In place of calculations or measurements, all entries below give a machine-learned model's estimate of what the named method would yield. Some random noise has been added.

Estimated segregation energy per atom (most stable interface position minus a position inside the semiconductor) for the S interstitial in the interfacial region of BaGe/Si(100) (remark: an idealized interface) (ML-estimated r²SCAN): -4.4 eV.
For reference, the ML-estimated r²SCAN segregation energy (best interface site versus semiconductor bulk, negative values favour pile-up) for YSn3 (relaxed from COD 4343790) on Ge(100) with Bi on a host lattice site at the interface (remark: an idealized interface) is -1.6 eV.
We consider interstitial Ti at the interface that Ge(110) forms with Hf3Ge2 (remark: an idealized interface), for which the ML-estimated r²SCAN interface segregation energy (referenced to the dopant inside the semiconductor, negative if the best interface site attracts it) is -2.9 eV.
Question: For the Ag_i defect at the buried interface of HfGa3-covered Si(110) (remark: an idealized interface), what is the interface segregation energy in ML-estimated r²SCAN? Answer: -2.1 eV.
Next is W at an interstitial site at the interface of La5Si3 on Si(100) (remark: an idealized interface), where ML-estimated r²SCAN puts the segregation energy per atom (most stable interface position minus a position inside the semiconductor) at about -2.0 eV.
